# Machine-learning estimates for real and hypothetical materials (not calculations)

We ran ML-DFT-r2SCAN on SrHf2O5 (P2_1) and found that its r2SCAN electronic dielectric constant is 3.97.
We ran ML-r2SCAN with HSE06 band edges on a H-on-N antisite (H_N) in C26H20N4O18Tb2 (P2_1) (remark: further charges may be stable; 4f levels left out) and found that its transition level ε(+/0) measured from the VBM is 1.41 eV.
When Sc2NiCu3 (R-3m) is calculated with ML-DFT-r2SCAN, the ωp is 4.66 eV.
When ScPO4(100) (zircon type) with a CuZn(110) overlayer is calculated with ML-r2SCAN+rVV10 (remark: this method failed a lab check), the W_sep is 0.55 J m-2.
When Pr2O3 (P-3m1) is calculated with ML-DFT-r2SCAN (remark: without LO-TO splitting), the highest-frequency Γ mode without LO–TO splitting is 459 cm^-1.
When Ra2UMnNi2O9 (Pnna) is calculated with ML-r2SCAN+U, the formation energy is -2.46 eV atom⁻¹.
When Y2CdAs2O (R-3m) is calculated with ML-r2SCAN+rVV10, the estimated electronic band gap is 0.99 eV.
When Li3YAu12 (P3m1) is calculated with ML-DFT-r2SCAN, the estimated electronic band gap is 0.00 eV.
When TiSi(110) (FeB type) with a Sb(0001) overlayer is calculated with ML-r2SCAN+rVV10 (remark: this method failed a lab check), the W_sep is 0.90 J m-2.
When Si0.57Ge0.43O0.348N1.101 glass is calculated with ML-r2SCAN+rVV10 (remark: a learned potential made the glass), the tensile modulus is 165 GPa.
We ran ML-DFT-r2SCAN on Mo2N on InAlAs2(001) and found that its γ_int is 1.00 J m-2.
When the SrWO4(001)/Gd3NbO7(010) heterointerface is calculated with ML-r2SCAN+rVV10 with HSE06 band edges (remark: 4f levels left out), the ΔEv (SrWO4 relative to Gd3NbO7) is -1.95 eV.
We ran an ML model of the study of adsorption in HSE06 (starting from r2SCAN's structures) on a MgB2C6(1 0 3) slab (F222) and found that its adsorption energy E_ads of COOH calculated with the HSE06 hybrid functional is -1.58 eV.
When the KMgF3(100)/TmOI(001) heterointerface is calculated with ML-r2SCAN+rVV10 with HSE06 band edges (remark: 4f levels left out), the ΔEv (KMgF3 relative to TmOI) is -2.52 eV.
We ran an ML model of a dielectric-dependent hybrid with spin–orbit coupling on a BaTiO3/CaZrO3 heterostructure, pseudomorphic on Ca0.5Pb0.5HfO3(001) (remark: this method failed a lab check) and found that its ΔEc (CaZrO3 relative to BaTiO3) is 2.19 eV.
We ran ML-DFT-r2SCAN on the neutral Pt vacancy (V_Pt) in Pt2Al3 (Pnma) (at the Pt-rich extreme) and found that its formation enthalpy is 2.86 eV.
We ran ML-r2SCAN with HSE06 band edges on a CuS/ZnO(0001) Schottky junction (remark: this method failed a lab check) and found that its electron barrier height is -0.17 eV.
We ran ML-r2SCAN+rVV10 on AgCuAl2Te4 (I-4) and found that its average linear thermal expansion coefficient at room temperature is 7.8 ppm/K.
When an In2SiO5(1 0 2) slab (I4_1/amd) (from the bulk band edges) is calculated with ML-r2SCAN+U, the IP is 7.65 eV.
When In(001)/single-layer GeS is calculated with ML-r2SCAN+rVV10, the work of separation without relaxation is 0.46 J m-2.
We ran ML-r2SCAN+rVV10 on RbBiTe2 (R-3m) and found that its electron effective mass m* is 0.194 mₑ.
When V_Ra migration in RaCrO3 (Pm-3m) (ion charge: 3, path: the easiest) is calculated with ML-HSE06 on a learned potential's paths, the barrier height for migration is 3.60 eV.
When interstitial H in Mg2InSbN4 (Pmn21) is calculated with ML-r2SCAN with HSE06 band edges (remark: further charges may be stable), the transition level ε(+/0) measured from the VBM is 2.23 eV.
When Ni with Be in solid solution (400 K) is calculated with ML-DFT-r2SCAN, the grain-boundary segregation free energy ΔG_seg is -0.40 eV.